compound & symmetry & method & unscreened free-carrier plasma energy ħω_p [eV] \\
\hline
Hf4CuInC2 & P-6m2 & ML-r²SCAN & 3.77 \\
SnAl3Zn & P21/m & ML-r²SCAN & 7.84 \\
BeNiY2Si2 & Pmm2 & ML-r²SCAN & 3.54 \\
CuNb3 & Fm-3m & ML-r²SCAN & 5.38 \\
CoSiSn2Rh2 & C2/m & ML-r²SCAN & 3.49 \\
TcEu3O6 & R-3 & ML-r²SCAN & 0.93 \\
Co2Zr2YSi3 & C2/m & ML-r²SCAN & 2.24 \\
Zn3Ag2Mg4 & C2/m & ML-r²SCAN & 6.93 \\
AuPt6IrTm6 & R-3 & ML-r²SCAN & 3.46 \\
PtYbSi & Pnma & ML-r²SCAN & 3.08 \\
Hf2SbMn3 & R-3m & ML-r²SCAN & 2.36 \\
In3AuPtSc3 & P-6 & ML-r²SCAN & 4.11 \\
Cu6Zn3GdTb2Li2Ge & I4/mmm & ML-r²SCAN & 3.94 \\
MgOs2P & P21/c & ML-r²SCAN & 2.53 \\
VNiRh & I4mm & ML-r²SCAN & 3.30 \\
Sn6Pt5 & Immm & ML-r²SCAN & 4.73 \\
Zn4MgCa2Ba & R-3m & ML-r²SCAN & 3.28 \\
Al4Sc3IrLa2 & P2/m & ML-r²SCAN & 2.68 \\
Au6ZrFe & C2/m & ML-r²SCAN & 4.16 \\
GaZn3Mg12Y3Si & R-3m & ML-r²SCAN & 3.52 \\
In2TlS4 & I-4 & ML-r²SCAN+rVV10 & 1.74 \\
In4Au4Ba3 & Immm & ML-r²SCAN & 3.56 \\
Al3Y2Si2 & C2/m & ML-r²SCAN & 4.37 \\
Zn16AgY2 & R3m & ML-r²SCAN & 4.03 \\